Calculated results with some random noise added

Compound & Symmetry & System & Functional & Remark & Result \\
\hline
C & Fd-3m & N on C's site next to N on C's site & approximate HSE06 & - & association energy ((N_C–N_C)^× formed from N_C^× + N_C^×, > 0 is attractive) 4.15 eV \\
diamond cubic Si & Fd-3m & B on Si's site next to Sb on Si's site & approximate HSE06 & - & association energy (p-type limit, E_F = E_v, > 0 is attractive) 0.38 eV \\
InGaZnO4 & P2/m & Sn on Ga's site next to interstitial O, an ordered alloy & approximate HSE06 & Sn_Ga–O_i(+1) is lower with its parts further apart & association energy ((Sn_Ga–O_i)^• formed from Sn_Ga^• + O_i^×, > 0 is attractive) -0.44 eV \\
4H-SiC & P63mc & Ga on Si's site next to N on C's site & approximate HSE06 & - & association energy (p-type limit, E_F = E_v, > 0 is attractive) 0.43 eV \\